Task: estimate the ML-DFT (r2SCAN) result for Hf4Nd2Se3O2 [#99].
Answer: √⟨v_F²⟩ 4.71 ×10⁵ m/s

Task: estimate the ML-DFT (r2SCAN) result for Sr5Al4 [C2/m].
Answer: √⟨v_F²⟩ 2.94 ×10⁵ m/s